{"compound": "Nd (0001) (P63/mmc) on InSe (0001) (P63/mmc)", "method": "ML-r2SCAN+rVV10 with HSE06 band edges", "remark": "this method failed a lab check; 4f levels left out", "E_c − E_F at the interface [eV]": 0.69}